According to an ML model of a dielectric-dependent hybrid+SOC, the β-Ga1.75In0.25O3/β-In0.5Al1.5O3 interface, pseudomorphic on β-Al0.75In0.5Ga0.75O3(010) (remark: this method failed a lab check) has a conduction band lineup (β-Al1.5In0.5O3 measured from β-In0.25Ga1.75O3) of 1.03 eV. According to ML-r²SCAN+rVV10 with HSE06 band edges, the Ti2AlC(0001)/AgAlSe2(101) contact (remark: this method failed a lab check) has an electron barrier height of 0.50 eV. According to ML-r²SCAN+rVV10, triclinic Cl14YZr (P1) has a predicted E_gap of 0.51 eV. At the ML-r²SCAN on a learned potential's paths level, vacancy-mediated Rh self-diffusion in cubic Rh7Ta (Im-3m) (path: the easiest) shows a migration energy ΔEm of 1.69 eV. According to ML-GW (G0W0@r²SCAN), rhombohedral AgRhS2 (R-3m) has a predicted E_gap of 1.32 eV. At the ML-r²SCAN with HSE06 band edges level, a H interstitial defect (H_i) in trigonal MgO2Zn (P3m1) (Δμ at the growth limit of lowest defect ΔHf) (remark: further charges may be stable) shows a formation energy ΔEf with the Fermi level at the center of the bandgap of 0.74 eV. According to ML-DFT (r2SCAN), amorphous Si51Ti41Pr8 oxynitride with 46% N (remark: a learned potential made the glass) has a static relative permittivity of 16.1. According to ML-DFT-PBEsol, tetragonal La5Sc4Si4 (I4/m) has an E_f of -0.54 eV per atom.